Estimated by a model fitted to DFT

Within ML-predicted r2SCAN+rVV10, LuRh2(100) (Fd-3m) with a gold(100) (Fm-3m) overlayer is found to have a work of separation per unit area of 3.65 J/m^2. Within ML-predicted r2SCAN+rVV10, niobium phosphide (101) (I4_1md) with a tungsten(110) (Im-3m) overlayer is found to have a work of separation per unit area of 4.48 J/m^2. Within ML-predicted r2SCAN+rVV10, platinum digermanide (110) (Pnnm) with a nickel diantimonide (101) (Pnnm) overlayer is found to have a work of separation per unit area of 1.35 J/m^2. Within ML-predicted r2SCAN+rVV10, bismuth(01-12) (R-3m) with a tantalum arsenide (103) (I4_1md) overlayer is found to have a work of separation per unit area of 0.78 J/m^2. Within ML-predicted r2SCAN+rVV10, aluminum carbide (0001) (R-3m) with a neodymium oxide (0001) (P-3m1) overlayer is found to have a work of separation per unit area of 0.96 J/m^2. ErMg(110) (Pm-3m) with a rhodium silicide (110) (P2_13) overlayer was studied in ML-predicted r2SCAN+rVV10, where its work of separation per unit area equals 3.18 J/m^2. Within ML-predicted r2SCAN+rVV10, indium nitride (11-20) (P6_3mc) with a zinc gallium telluride (100) (I-4) overlayer is found to have a work of separation per unit area of 0.54 J/m^2. Within ML-predicted r2SCAN+rVV10, P42/mnm MoO2(100) on R-3c GaF3(0001) (remark: this method failed a lab check: work of separation) is found to have a work of separation per unit area of 1.37 J/m^2. Fm-3m Cu(100) on Pm-3m PaIr3(100) was studied in ML-predicted r2SCAN+rVV10, where its work of separation per unit area equals 4.13 J/m^2. Within ML-predicted r2SCAN+rVV10, germanium dioxide (10-10) (P3_121) with a CaMg2As2(0001) (P-3m1) overlayer is found to have a work of separation per unit area of 2.16 J/m^2. titanium diselenide (0001) (P-3m1) with a nickel arsenide (10-10) (P6_3/mmc) overlayer was studied in ML-predicted r2SCAN+rVV10, where its work of separation per unit area equals 0.36 J/m^2. Within ML-predicted r2SCAN+rVV10, Pnma Ni2Si(101) on Cmc21 BaMgF4(010) (remark: this method failed a lab check: work of separation) is found to have a work of separation per unit area of 0.53 J/m^2. Within ML-predicted r2SCAN+rVV10, HgCdTe2(100) (P-4m2) [zincblende (110)] with a CuAu(110) (P4/mmm) overlayer (remark: this method failed a lab check: work of separation) is found to have a work of separation per unit area of 1.05 J/m^2. Fm-3m DyH2(111) on I4/mmm TiH2(101) was studied in ML-predicted r2SCAN+rVV10, where its work of separation per unit area equals 1.66 J/m^2. BaAgP(10-10) (P6_3/mmc) with a carbon(100) (Fd-3m) overlayer was studied in ML-predicted r2SCAN+rVV10, where its work of separation per unit area equals 1.18 J/m^2. the cobalt disilicide (110)–yttrium(0001) interface was studied in ML-predicted r2SCAN+rVV10 (remark: this method has passed no lab check, and failed one on pairs that react), where its interface separation energy equals 3.32 J/m^2.